Surrogate-model predictions

ML-r2SCAN+rVV10 gives ZrNi3(10-10) (P6_3/mmc)/Ga(001) (Cmce) an interface separation energy of 3.1 J m-2.